Estimated by a model fitted to DFT

[estimated r2SCAN+rVV10] HfGe2(010) (Cmcm) on TiS3(001) (P2_1/m) (remark: this method failed a lab check: work of separation): ideal work of separation = 1.65 J/m²
[estimated r2SCAN+rVV10] La2Zr2O7(110) (Fd-3m) on LaN(100) (Fm-3m): ideal work of separation = 1.18 J/m²
[estimated r2SCAN+rVV10] TlAlF4(001) (P4/mmm) on GaN(10-10) (P6_3mc): ideal work of separation = 0.46 J/m²
[estimated r2SCAN+rVV10] ThN(100) (Fm-3m) on SrZrO3(100) (Pm-3m) (remark: this method failed a lab check: work of separation): ideal work of separation = 1.66 J/m²
[estimated r2SCAN+rVV10] TiN(001) on an OsO2(101) (rutile structure) substrate (remark: this method has passed no lab check, and failed one on pairs that react): ideal work of separation = 2.57 J/m²
[estimated r2SCAN+rVV10] C2/m TaAs2(10-1) on Pnnm PtGe2(110): ideal work of separation = 1.15 J/m²
[estimated r2SCAN+rVV10] P6/mmm BaAg5(11-21) on Fm-3m KBr(100) (remark: this method failed a lab check: work of separation): ideal work of separation = 0.38 J/m²
[estimated r2SCAN+rVV10] ErAs(100) (Fm-3m) on Nd2O2Se(01-11) (P-3m1) (remark: this method failed a lab check: work of separation): ideal work of separation = 1.14 J/m²
[estimated r2SCAN+rVV10] Pm-3m MgAg(111) on R-3m RbHoS2(0001) (remark: this method failed a lab check: work of separation): ideal work of separation = 0.33 J/m²
[estimated r2SCAN+rVV10] RhTe(10-10) (P6_3/mmc) on SiO2(100) (P4_12_12) (remark: this method failed a lab check: work of separation): ideal work of separation = 1.2 J/m²
[estimated r2SCAN+rVV10] ZnF2(100) (P4_2/mnm) on GeO2(100) (P4_2/mnm): ideal work of separation = 0.28 J/m²
[estimated r2SCAN+rVV10] I4/m Nb5Se4(100) on Immm Nb3B4(001): ideal work of separation = 1.82 J/m²
[estimated r2SCAN+rVV10] P6/mmm ZrB2(0001) on R-3m YOF(0001) (remark: this method failed a lab check: work of separation): ideal work of separation = 0.82 J/m²
[estimated r2SCAN+rVV10] P42/mnm RuO2(101) on P63/mmc ZrNi3(0001): ideal work of separation = 3.52 J/m²
[estimated r2SCAN+rVV10] Zr5Al3C(10-10) (P6_3/mcm) on HfGe2(010) (Cmcm): ideal work of separation = 3.14 J/m²
[estimated r2SCAN+rVV10] Nb5Ge3(110) (I4/mcm) on FeNi3(110) (Pm-3m): ideal work of separation = 4.83 J/m²
[estimated r2SCAN+rVV10] LuNiSb(100) (F-43m) on Ca4Al6O13(100) (I-43m): ideal work of separation = 1.46 J/m²
[estimated r2SCAN+rVV10] Fm-3m AgBr(100) on Fm-3m CsF(100): ideal work of separation = 0.33 J/m²
[estimated r2SCAN+rVV10] Ag3AsS4(010) (Pmn2_1) on Ag2BaGeS4(110) (I-42m): ideal work of separation = 0.53 J/m²
[estimated r2SCAN+rVV10] CdSnAs2(101) (I-42d) on MgF2(100) (P4_2/mnm): ideal work of separation = 0.3 J/m²
[estimated r2SCAN+rVV10] Al(111) on a TiAl-terminated Ti3AlC(001) (antiperovskite structure) substrate (remark: this method has passed no lab check, and failed one on pairs that react): ideal work of separation = 2.44 J/m²
[estimated r2SCAN+rVV10] HfMo2(110) (Fd-3m) on Rb3AuO(110) (Pm-3m) (remark: this method failed a lab check: work of separation): ideal work of separation = 1.93 J/m²
[estimated r2SCAN+rVV10] ZrTe3(001) (P2_1/m) on BaAgP(10-10) (P6_3/mmc) (remark: this method failed a lab check: work of separation): ideal work of separation = 0.58 J/m²
[estimated r2SCAN+rVV10] I4/m Ba2CaWO6(001) on Fm-3m MgSe(100): ideal work of separation = 0.83 J/m²